Machine-learning estimates, not calculations

P6/mmm YSi2(11-20) on Pnma Ir2Si(001) / ML-estimated r²SCAN+rVV10 / work of separation per unit area 3.36 J/m^2
NbSe3(001) (P2_1/m)/PtAl(110) (P2_13) junction / ML-estimated r²SCAN+rVV10 / work of separation per unit area 1.34 J/m^2
AgMg(110) deposited on rock salt-type CaO(110) / ML-estimated r²SCAN+rVV10 (remark: this method failed a lab check: a work of adhesion's change between two substrates) / interface separation energy 1.46 J/m^2
R32 Ni3S2(10-11) on P63/mcm Hf5Ge3(10-10) / ML-estimated r²SCAN+rVV10 / work of separation per unit area 3.34 J/m^2